Estimates for ideal, clean interfaces

Crystal  Functional  Remark  Interfacial work of separation [J/m^2]
TmAu(110) [Pm-3m] deposited on AlP(110) [F-43m]  ML-r2SCAN+rVV10  this method failed a lab check: work of separation  1.81
Nb2GaC(0001) [P63/mmc] deposited on Cr5B3(101) [I4/mcm]  ML-r2SCAN+rVV10  -  5.65
Ir2P(100) [Fm-3m] deposited on TaB2(0001) [P6/mmm]  ML-r2SCAN+rVV10  -  6.87
Pd(100) [Fm-3m] deposited on Sb2S3(100) [Pnma]  ML-r2SCAN+rVV10  this method failed a lab check: work of separation  1.77
ZrW2(111) [Fd-3m] deposited on Tl2O(0001) [R-3m]  ML-r2SCAN+rVV10  this method failed a lab check: work of separation  1.64
CuAu(101) [P4/mmm] deposited on YSi2(10-11) [P6/mmm]  ML-r2SCAN+rVV10  -  2.09
Co2AlSi2(0001) [P-3m1] deposited on NaInS2(10-11) [R-3m]  ML-r2SCAN+rVV10  this method failed a lab check: work of separation  0.63
Fm-3m Na2O(110) on R-3m Sr3V2O8(01-12)  ML-r2SCAN+rVV10  -  1.11
V3B4(001) [Immm] deposited on ThTe(110) [Pm-3m]  ML-r2SCAN+rVV10  -  2.71
Co3O4(110) [Fd-3m] deposited on BaTiO3(11-20) [R3m]  ML-r2SCAN+rVV10  -  2.52
Cu(100) [Fm-3m] deposited on Pd16S7(110) [I-43m]  ML-r2SCAN+rVV10  -  2.98
Os(0001) [P63/mmc] deposited on MoP(10-10) [P-6m2]  ML-r2SCAN+rVV10  -  3.96
Sb(0001) [R-3m] deposited on Pd2B(110) [Pnnm]  ML-r2SCAN+rVV10  -  1.23
Fm-3m Al(111) on I41/amd Sn(101)  ML-r2SCAN+rVV10  -  1.28
V2GaC(0001) [P63/mmc] deposited on GeS(100) [Pnma]  ML-r2SCAN+rVV10  this method failed a lab check: work of separation  2.95
Zr2InN(0001) [P63/mmc] deposited on ZnTe(111)B [F-43m]  ML-r2SCAN+rVV10  this method failed a lab check: work of separation  2.32
BiO2(100) [C2/c] deposited on CdP2(110) [Pna21]  ML-r2SCAN+rVV10  -  1.06
Be(0001) bonded to Cu2O(111)  ML-r2SCAN+rVV10  this method failed a lab check: a work of adhesion's change between two substrates  2.95
Pm-3m YPt3(100) on Fd-3m MgAl2O4(100)  ML-r2SCAN+rVV10  this method failed a lab check: work of separation  2.34
Ca(111) [Fm-3m] deposited on Co2FeAl(100) [Fm-3m]  ML-r2SCAN+rVV10  -  2.63
TaN(10-10) [P-6m2] deposited on BaMgF4(010) [Cmc21]  ML-r2SCAN+rVV10  this method failed a lab check: work of separation  0.48
Mg3BN3(10-10) [P63/mmc] deposited on NaF(100) [Fm-3m]  ML-r2SCAN+rVV10  -  0.74
SrRuO3(010) [Pnma] deposited on SrO(100) [Fm-3m]  ML-r2SCAN+rVV10  this method failed a lab check: work of separation  1.38
Ag(110) [Fm-3m] deposited on CuAl(11-2) [C2/m]  ML-r2SCAN+rVV10  -  2.07
Mo(110) [Im-3m] deposited on KTbS2(10-14) [R-3m]  ML-r2SCAN+rVV10  this method failed a lab check: work of separation  1.72
SrO(100) [Fm-3m] deposited on PrOCl(001) [P4/nmm]  ML-r2SCAN+rVV10  -  0.29
Ti3Se4(10-10) [P63/m] deposited on Pt3Te4(0001) [R-3m]  ML-r2SCAN+rVV10  -  1.01
Sc3InN(111) [Pm-3m] deposited on Co2Al9(101) [P21/c]  ML-r2SCAN+rVV10  -  3.08
YMg(111) [Pm-3m] deposited on Pb(111) [Fm-3m]  ML-r2SCAN+rVV10  -  1.98
InTe(110) [Fm-3m] deposited on MgTiO3(0001) [R-3]  ML-r2SCAN+rVV10  this method failed a lab check: work of separation  0.69
WB2(0001) [P63/mmc] deposited on FePt(001) [P4/mmm]  ML-r2SCAN+rVV10  -  6.32
CuAu3(111) [Pm-3m] deposited on Co2MnGa(110) [Fm-3m]  ML-r2SCAN+rVV10  -  3.02